rhombohedral Na<sub>2</sub>AgScF<sub>6</sub> [R3] by ML-DFT (r2SCAN) => average electron effective mass 0.67 m₀
Si<sub>1−x</sub>Ge<sub>x</sub> (x = 0.9375)/In<sub>x</sub>Ga<sub>1−x</sub>P (x = 0.625) heterojunction grown on Ge(110) by ML-HSE06+SOC (remark: this method failed a lab check) => conduction band offset of In<sub>0.625</sub>Ga<sub>0.375</sub>P with respect to Si<sub>0.0625</sub>Ge<sub>0.9375</sub> 0.13 eV
Sc2CuGa3 [P1] by ML-DFT (r2SCAN) (remark: without LO-TO splitting) => highest optical phonon frequency at Γ 274 1/cm
CdZnTe<sub>2</sub>(001) covered by Co<sub>2</sub>Si by ML-DFT (r2SCAN) => interface energy per unit area 1.60 J m-2
monoclinic CoIrRhO<sub>5</sub> (100) [C2/c] by ML-BEEF-vdW, on RPBE's structures => BEEF-vdW hydrogen adsorption energy E<sub>ads</sub> -0.90 eV
orthorhombic BaCu<sub>2</sub>GeSe<sub>4</sub> [I222] by ML-r2SCAN+rVV10 => effective hole mass 0.50 m₀
cubic pyrochlore scandium pyrogermanate, Ge-on-Sc antisite by ML-r2SCAN with HSE06 band edges (remark: further charges may be stable) => (0/-) acceptor level above the valence band 3.75 eV
monolayer HfSe2 on Cd(10-10) by ML-r2SCAN+rVV10 with HSE06 band edges (remark: this method failed a lab check) => electron Schottky barrier 0.20 eV
a-Si–Y–Ta–O–N (25.1 at.% Si, 13.1 at.% Y, 1.6 at.% Ta, 33.1 at.% O and 27.1 at.% N) by ML-r2SCAN with HSE06's shift (remark: a learned potential made the glass; this method failed a lab check) => estimated Tauc gap energy E<sub>T</sub> 4.27 eV
cubic LaS(100)/tetragonal AgGaS<sub>2</sub>(101) by ML-r2SCAN+rVV10 (remark: this method failed a lab check) => work per unit area to separate the interface into two free surfaces 1.31 J m-2
Hf(0001) in contact with TiSi<sub>2</sub>(111) (C49 structure) by ML-r2SCAN+rVV10 (remark: this method failed a lab check) => reversible work per unit area to separate the interface into two free surfaces 3.85 J m-2
triclinic PdMoF<sub>6</sub> (120) [P-1] by ML-r2SCAN+U => surface formation energy 0.36 J m-2
orthorhombic Sr<sub>2</sub>ScCu<sub>2</sub>GaO<sub>7</sub> [Ima2] by ML-DFT (r2SCAN) => bulk modulus B<sub>0</sub> 124 GPa
In0.8125Ga0.1875P/Hg0.3125Zn0.5625Mg0.125S0.3125Se0.6875 on Ge(110) by ML-HSE06+SOC (remark: this method failed a lab check) => conduction band offset of Hg<sub>0.3125</sub>Zn<sub>0.5625</sub>Mg<sub>0.125</sub>S<sub>0.3125</sub>Se<sub>0.6875</sub> with respect to In<sub>0.8125</sub>Ga<sub>0.1875</sub>P -0.42 eV
a-Y<sub>20.8</sub>Al<sub>19.2</sub>O<sub>60</sub> by ML-r2SCAN with HSE06's shift (remark: a learned potential made the glass; this method failed a lab check) => estimated Tauc gap energy E<sub>T</sub> 5.62 eV
Ca6Ge5N2 [Pmmn], (012) surface by ML-DFT-PBEsol => vacuum work function 3.12 eV
a-B–Si–O–N (22.6 at.% B, 15.7 at.% Si, 54.3 at.% O and 7.4 at.% N) by ML-r2SCAN+rVV10 (remark: a learned potential made the glass) => Young's modulus E 47.1 GPa
monoclinic Sc<sub>2</sub>SO<sub>6</sub> [P2/c] by ML-DFT (r2SCAN) => static dielectric constant κ 16.1
SiGe(100) covered by CuAl by ML-r2SCAN with HSE06 band edges (remark: this method failed a lab check) => electron Schottky barrier 0.67 eV
orthorhombic NaCuSe<sub>2</sub> [Pnnm], Na monovacancy by ML-DD-RSH-CAM (remark: further charges may be stable) => (0/-) acceptor level above the valence band 0.25 eV
rhombohedral Ti<sub>2</sub>Ni<sub>3</sub>Zn<sub>2</sub> [R-3m] by ML-DFT (r2SCAN) => free-carrier plasma frequency 3.04 eV
a-GaSbTe (atomic ratio Ga:Sb:Te = 26:11:63) by ML-r2SCAN+D3 (remark: a learned potential made the glass) => form. energy -0.18 eV atom⁻¹
orthorhombic magnesium fluoride (MgF<sub>2</sub>) [Pbcn], (021)-oriented surface, from the bulk band edges by ML-DFT (r2SCAN) => VBM depth below vacuum 9.91 eV
KCaAg8Au2 [Pmmm], Ca and Au on each other's sites, charge: 0 by ML-DFT (r2SCAN) => close anti-site pair energy 1.39 eV